Surrogate-model predictions

1. I4/mmm Hf3Te2(001) on Pm-3m ZrRu(100): ML-predicted r2SCAN+rVV10 separation work 1.76 J/m^2
2. Cmcm Fe3Al2Si4(021) on P21/c TaON(11-1): ML-predicted r2SCAN+rVV10 (remark: this method failed a lab check: work of separation) separation work 2.2 J/m^2
3. Cu3Au-type HfIr3(100)/tetragonal Rb2HgO2(101) interface: ML-predicted r2SCAN+rVV10 (remark: this method failed a lab check: work of separation) separation work 1.65 J/m^2
4. Ce(111) on Ti-ended Ti3AlC2(0001) (312 MAX structure): ML-predicted r2SCAN+rVV10 (remark: this method has passed no lab check, and failed one on pairs that react) ideal work of separation (W_sep) 2.9 J/m^2